Machine-learning estimates, not calculations

Formula & Theory & Remark & Work of separation W_sep [J m-2] \\
\hline
orthorhombic antiperovskite Ca3AsN(100) covered by cubic YIr2(110) & ML-estimated r2SCAN+rVV10 & this method failed a lab check: work of separation & 2.24 \\